According to ML-DFT (r2SCAN), Nb3Se4 (space group #227) (remark: without LO-TO splitting) has a maximum zone-center phonon frequency (no LO-TO splitting) of 285 cm^-1.
At the ML-r2SCANh level, Ga2Mg3P4 (space group #121) (remark: without LO-TO splitting) shows a maximum zone-center phonon frequency (no LO-TO splitting) of 391 cm^-1.
At the ML-r2SCAN+rVV10 level, ZnH15C13I3N6 (space group #15) (remark: without LO-TO splitting) shows a maximum zone-center phonon frequency (no LO-TO splitting) of 3444 cm^-1.
At the ML-r2SCAN+rVV10 level, Be2HgTe3 (space group #43) (remark: without LO-TO splitting) shows a maximum zone-center phonon frequency (no LO-TO splitting) of 487 cm^-1.
According to ML-r2SCAN+U, Mg6CrO8 (space group Fm-3m) (remark: without LO-TO splitting) has a maximum zone-center phonon frequency (no LO-TO splitting) of 630 cm^-1.
According to ML-r2SCAN+U, LaCrO3 (space group R-3c) (remark: without LO-TO splitting) has a maximum zone-center phonon frequency (no LO-TO splitting) of 734 cm^-1.
According to ML-r2SCAN+U, AsF4Mn (space group #82) (remark: without LO-TO splitting) has a maximum zone-center phonon frequency (no LO-TO splitting) of 563 cm^-1.
At the ML-DFT (r2SCAN) level, CaGeMgSe4 (space group #63) (remark: without LO-TO splitting) shows a maximum zone-center phonon frequency (no LO-TO splitting) of 314 cm^-1.
At the ML-r2SCAN+U level, F6Li2U (space group #162) (remark: without LO-TO splitting) shows a maximum zone-center phonon frequency (no LO-TO splitting) of 524 cm^-1.
At the ML-hybrid DFT (HSE06) level, CdO5Zr2 (space group #63) (remark: without LO-TO splitting) shows a maximum zone-center phonon frequency (no LO-TO splitting) of 758 cm^-1.
According to ML-DFT (r2SCAN), AgY (space group #63) (remark: without LO-TO splitting) has a maximum zone-center phonon frequency (no LO-TO splitting) of 154 cm^-1.
According to ML-DFT (r2SCAN), La3Tm9U2S24 (space group R-3) (remark: without LO-TO splitting) has a maximum zone-center phonon frequency (no LO-TO splitting) of 356 cm^-1.
At the ML-PBEsol+U level, AsLiO4Sr (space group #169) (remark: without LO-TO splitting) shows a maximum zone-center phonon frequency (no LO-TO splitting) of 882 cm^-1.
According to ML-DFT (r2SCAN), CsF6InPb (space group #74) (remark: without LO-TO splitting) has a maximum zone-center phonon frequency (no LO-TO splitting) of 505 cm^-1.
At the ML-DFT (r2SCAN) level, Au2Li2S3Sb3Y2 (space group #2) (remark: without LO-TO splitting) shows a maximum zone-center phonon frequency (no LO-TO splitting) of 341 cm^-1.
According to ML-PBE0, Cs3O4Sb (space group #186) (remark: without LO-TO splitting) has a maximum zone-center phonon frequency (no LO-TO splitting) of 738 cm^-1.
At the ML-DFT (r2SCAN) level, Al2N6W3 (space group #193) (remark: without LO-TO splitting) shows a maximum zone-center phonon frequency (no LO-TO splitting) of 808 cm^-1.
According to ML-r2SCAN+rVV10, In2Se4Sr (space group #66) (remark: without LO-TO splitting) has a maximum zone-center phonon frequency (no LO-TO splitting) of 246 cm^-1.
According to ML-r2SCAN+U, FeLi4O6Pt (space group #5) (remark: without LO-TO splitting) has a maximum zone-center phonon frequency (no LO-TO splitting) of 613 cm^-1.
At the ML-r2SCAN+U level, AuBiMg2O5 (space group #55) (remark: without LO-TO splitting) shows a maximum zone-center phonon frequency (no LO-TO splitting) of 682 cm^-1.
At the ML-r2SCAN+rVV10 level, Cl11HgK4MnRb3 (space group #128) (remark: without LO-TO splitting) shows a maximum zone-center phonon frequency (no LO-TO splitting) of 262 cm^-1.
According to ML-r2SCAN+U, MgNd2O4 (space group #64) (remark: without LO-TO splitting) has a maximum zone-center phonon frequency (no LO-TO splitting) of 717 cm^-1.
According to ML-DFT (r2SCAN), švenekite (monocalcium arsenate) (remark: without LO-TO splitting) has a maximum zone-center phonon frequency (no LO-TO splitting) of 3413 cm^-1.
According to ML-r2SCAN+U, phosphorus(V) oxide (P2O5) (space group #59) (remark: without LO-TO splitting) has a maximum zone-center phonon frequency (no LO-TO splitting) of 1377 cm^-1.
According to ML-hybrid DFT (HSE06), Mg2O12S2SeZn (space group #5) (remark: without LO-TO splitting) has a maximum zone-center phonon frequency (no LO-TO splitting) of 1198 cm^-1.
According to ML-hybrid DFT (HSE06), O6PoTiY2 (space group #12) (remark: without LO-TO splitting) has a maximum zone-center phonon frequency (no LO-TO splitting) of 707 cm^-1.
According to ML-r2SCAN+rVV10, AgBaLaS2Te (space group #63) (remark: without LO-TO splitting) has a maximum zone-center phonon frequency (no LO-TO splitting) of 250 cm^-1.
According to ML-DFT (r2SCAN), FrAlReSiAu (space group P-1) (remark: without LO-TO splitting) has a maximum zone-center phonon frequency (no LO-TO splitting) of 475 cm^-1.
At the ML-DFT (r2SCAN) level, Ag2GaAlS4 (space group I-4) (remark: without LO-TO splitting) shows a maximum zone-center phonon frequency (no LO-TO splitting) of 427 cm^-1.
According to ML-r2SCAN+U, SrLaF5 (space group P212121) (remark: without LO-TO splitting) has a maximum zone-center phonon frequency (no LO-TO splitting) of 438 cm^-1.
At the ML-HSEsol level, Cl4Gd2Se (space group #123) (remark: without LO-TO splitting) shows a maximum zone-center phonon frequency (no LO-TO splitting) of 264 cm^-1.
At the ML-DFT (r2SCAN) level, F13Nb2Sc2 (space group #1) (remark: without LO-TO splitting) shows a maximum zone-center phonon frequency (no LO-TO splitting) of 668 cm^-1.